# Estimates from a network trained on simulations for possibly hypothetical materials

- glassy Bi₀.₅₃Se₀.₄₃S₀.₀₄: ML-r²SCAN+rVV10 (remark: a learned potential made the glass) modulus of elasticity in tension 25.6 GPa
- glassy tantalum silicon aluminum oxynitride (Ta₀.₅Si₀.₂₇Al₀.₂₃O₀.₃₂₁N₁.₂₀₉): ML-r²SCAN+rVV10 (remark: a learned potential made the glass) modulus of elasticity in tension 176 GPa
- amorphous Fe87Sr13 oxynitride with 39% N: ML-r²SCAN+rVV10 (remark: a learned potential made the glass) modulus of elasticity in tension 99 GPa
- melt-quenched amorphous Co₀.₆Fe₀.₂₈B₀.₀₆Si₀.₀₆: ML-r2SCAN (remark: a learned potential made the glass; the modulus is about 15% above a fully relaxed glass's) modulus of elasticity in tension 161 GPa
- glassy Ga₀.₃₉Ge₀.₃₄Se₀.₂₇: ML-r²SCAN+rVV10 (remark: a learned potential made the glass) modulus of elasticity in tension 70 GPa
- glassy Si₀.₅₂H₀.₄₁O₀.₀₇ (mass density 1.941 g cm⁻³): ML-r²SCAN+rVV10 (remark: a learned potential made the glass) modulus of elasticity in tension 54 GPa
- glassy Sn₀.₅₆Si₀.₃₂Ga₀.₁₂O₁.₉₄: ML-r²SCAN+rVV10 (remark: a learned potential made the glass) modulus of elasticity in tension 95 GPa
- glassy Al₀.₅Bi₀.₃₉Te₀.₁₁O₁.₅₅: ML-r²SCAN+rVV10 (remark: a learned potential made the glass) modulus of elasticity in tension 72 GPa
- glassy Ta₀.₇₈Zr₀.₁₁La₀.₁₁O₂.₃₃: ML-r²SCAN+rVV10 (remark: a learned potential made the glass) modulus of elasticity in tension 92 GPa
- amorphous B92Zr8 at 3.299 g/cm³: ML-r²SCAN+rVV10 (remark: a learned potential made the glass) modulus of elasticity in tension 601 GPa
- glassy La₀.₈₁Zr₀.₁₉O₁.₅₉: ML-r²SCAN+rVV10 (remark: a learned potential made the glass) modulus of elasticity in tension 86 GPa
- glassy La₀.₄₁Si₀.₃₉P₀.₂O₁.₉: ML-r²SCAN+rVV10 (remark: a learned potential made the glass) modulus of elasticity in tension 67 GPa
- glassy Se₀.₃₉In₀.₂₇S₀.₂₃Ge₀.₁₁: ML-r²SCAN+rVV10 (remark: a learned potential made the glass) modulus of elasticity in tension 30.3 GPa
- glassy B₀.₇₁La₀.₁₇Al₀.₁₂Ox: ML-r²SCAN+rVV10 (remark: a learned potential made the glass) modulus of elasticity in tension 59 GPa
- glassy Nb₀.₆₂Te₀.₂Y₀.₁₈O₂.₂₂: ML-r²SCAN+rVV10 (remark: a learned potential made the glass) modulus of elasticity in tension 70 GPa
- glassy InGaSnOx (In:Ga:Sn = 72:15:13): ML-r²SCAN+rVV10 (remark: a learned potential made the glass) modulus of elasticity in tension 112 GPa
- melt-quenched amorphous Cr₀.₇₄Al₀.₁₈Zr₀.₀₈: ML-r2SCAN (remark: a learned potential made the glass; the modulus is about 15% above a fully relaxed glass's) modulus of elasticity in tension 112 GPa
- amorphous Al88Rh6Ge6 oxide: ML-r²SCAN+rVV10 (remark: a learned potential made the glass) modulus of elasticity in tension 158 GPa
- glassy Hf₀.₅₂Ge₀.₃₉La₀.₀₉O₁.₉₆: ML-r²SCAN+rVV10 (remark: a learned potential made the glass) modulus of elasticity in tension 105 GPa
- glassy S₀.₄₆Al₀.₃P₀.₁₃In₀.₁₁: ML-r²SCAN+rVV10 (remark: a learned potential made the glass) modulus of elasticity in tension 53 GPa
- glassy Sn₀.₄₇Zn₀.₃₁Al₀.₂₂O₁.₅₈: ML-r²SCAN+rVV10 (remark: a learned potential made the glass) modulus of elasticity in tension 126 GPa
- glassy Ga₀.₇₉N₀.₁₃H₀.₀₈ (mass density 2.235 g cm⁻³): ML-r²SCAN+rVV10 (remark: a learned potential made the glass) modulus of elasticity in tension 94 GPa
- amorphous W45B42Sr13 oxide: ML-r²SCAN+rVV10 (remark: a learned potential made the glass) modulus of elasticity in tension 35.7 GPa
- amorphous Zr89N11 oxide: ML-r²SCAN+rVV10 (remark: a learned potential made the glass) modulus of elasticity in tension 136 GPa
- glassy Nb₀.₆₂La₀.₂₆Si₀.₁₂O₂.₁₈: ML-r²SCAN+rVV10 (remark: a learned potential made the glass) modulus of elasticity in tension 71 GPa
- glassy Hf₀.₅₆Al₀.₂₉Si₀.₁₅O₁.₈₆: ML-r²SCAN+rVV10 (remark: a learned potential made the glass) modulus of elasticity in tension 137 GPa
- amorphous N42Fe30B28: ML-r2SCAN (remark: a learned potential made the glass; the modulus is about 15% above a fully relaxed glass's) modulus of elasticity in tension 141 GPa
- melt-quenched amorphous Co₀.₇₄Fe₀.₁₈B₀.₀₈: ML-r2SCAN (remark: a learned potential made the glass; the modulus is about 15% above a fully relaxed glass's) modulus of elasticity in tension 159 GPa
- amorphous Hf43Ti31Al26 oxide: ML-r²SCAN+rVV10 (remark: a learned potential made the glass) modulus of elasticity in tension 143 GPa
- glassy Te₀.₃₈Ge₀.₂₄Se₀.₂Ag₀.₁₈: ML-r²SCAN+rVV10 (remark: a learned potential made the glass) modulus of elasticity in tension 29.4 GPa
- glassy silicon calcium boron oxynitride (Si₀.₆₅Ca₀.₂₅B₀.₁O₀.₅₈₄N₀.₇₄₄): ML-r²SCAN+rVV10 (remark: a learned potential made the glass) modulus of elasticity in tension 122 GPa
- glassy zirconium tellurium barium oxynitride (Zr₀.₄₅Te₀.₃₇Ba₀.₁₈O₀.₇₄₆N₀.₇₁₆): ML-r²SCAN+rVV10 (remark: a learned potential made the glass) modulus of elasticity in tension 71 GPa